# A fitted model's guesses for materials that may not exist

Formula, Space group, Theory, Crystal binding energy relative to isolated atoms [eV/atom]
ordered Ba0.5Sr0.5Ag5, #197, ML-r2SCAN, 2.83
TiPt12Ga3, P4/mmm, ML-r2SCAN, 5.71
Bi2Pb3Te6, Cm, ML-r2SCAN+rVV10, 3.02
aluminum vanadium selenide (AlV4Se8), #187, ML-r2SCAN, 4.21